Estimated by a model fitted to DFT

ML-predicted DFT (r2SCAN) run on polar orthorhombic hafnium dioxide [Pca2_1], palladium interstitial migration, q = +2 finished: migration barrier = 2.28 eV
ML-predicted hybrid DFT (HSE06) run on alpha-gallium(III) nitride, nitrogen divacancy (VN–VN) finished: pairing energy for Fermi level at the valence band maximum (positive means attraction) = -1.73 eV
surrogate hybrid DFT (HSE06) run on cubic indium sesquioxide, sulfur substituting for oxygen complexed with nitrogen at an interstitial site (S_O–N_i) (remark: shallow levels aren't counted) finished: ε(3+/1+) − Ev = 1.54 eV
ML-hybrid DFT (HSE06) run on ordered Hf0.5Zr0.5O2 [Pc], boron substituting for hafnium complexed with fluorine at an interstitial site (B_Hf–F_i), atomically ordered alloy (remark: shallow levels aren't counted) finished: ε(2-/4-) − Ev = 5.36 eV
ML-hybrid DFT (HSE06) run on hexagonal boron nitride [P6_3/mmc], lanthanum interstitial migration, q = +3 finished: migration barrier = 0.83 eV
ML-predicted DFT (r2SCAN) run on SiC [P63mc], Zr migration by the vacancy mechanism, 4H, on Si's site, paired with a vacancy of Si, charge -2 finished: migration barrier = 3.54 eV
ML-estimated hybrid DFT (HSE06) run on alpha-Al2O3 [R-3c], C on Al's site next to Ga on O's site finished: pairing energy for C_Al^{1+} + Ga_O^{5+} -> (C_Al-Ga_O)^{6+} (positive means attraction) = 1.03 eV
ML-predicted hybrid DFT (HSE06) run on m-zirconium oxide, aluminum substituting for zirconium complexed with a vacant zirconium site (AlZr–VZr) finished: pairing energy for neutral defects (positive means attraction) = 1.09 eV
surrogate hybrid DFT (HSE06) run on c-silicon, fluorine at an interstitial site complexed with iron at an interstitial site (F_i–Fe_i) (remark: shallow levels aren't counted) finished: ε(2+/1+) − Ev = 0.1 eV
estimated hybrid DFT (HSE06) run on beta-gallia, beryllium substituting for gallium complexed with sodium substituting for gallium (BeGa–NaGa) (remark: shallow levels aren't counted) finished: ε(1+/0) − Ev = 0.77 eV
ML-hybrid DFT (HSE06) run on alpha-quartz silicon dioxide [P3_221], iron substituting for silicon complexed with copper at an interstitial site (Fe_Si–Cu_i) finished: pairing energy for Fermi level at the valence band maximum (positive means attraction) = -0.32 eV
ML-estimated hybrid DFT (HSE06) run on rutile titania, scandium substituting for titanium complexed with hydrogen at an interstitial site (Sc_Ti–H_i) (remark: shallow levels aren't counted) finished: ε(0/1-) − Ev = 3.16 eV